These calculated values have been blurred a little, so none is exact

Calculations on one C atom in place of a host Si atom directly beside Ge occupying one Si site in 4H-SiC with approximate HSE06 yield a charge-neutral pair binding energy of -0.38 eV.

Calculations on an extra, interstitial O atom beside W on the Hf site in monoclinic HfO2 with approximate HSE06 yield a ε(0/-1) referenced to the valence band edge of 3.63 eV.

Calculations on a complex of substitutional F on the O sublattice and N in place of one O atom in beta-Ga2O3 (space group C2/m) with approximate HSE06 yield a +1/0 level relative to the VBM of 1.9 eV.

Calculations on a nearest-neighbor pair of a vacancy on the Al site and substitutional Ga on the Al sublattice in theta-Al2O3 with approximate HSE06 (remark: the host may rearrange around v_Al(+1)) yield a charge-conserving binding energy for Ga_Al(0) + v_Al(+1) → Ga_Al–v_Al(+1) of -1.1 eV.

With approximate r2SCAN, we obtain for the interstitial Ni atom in the 0 charge state in silicon a migration barrier (in all three dimensions) of 0.18 eV.

Calculations on a complex of Ta at a Hf site and an O vacancy in HfZrO4 (space group Pc) (an ordered alloy) with approximate HSE06 yield a ε(+3/+1) − E_V of 3.8 eV.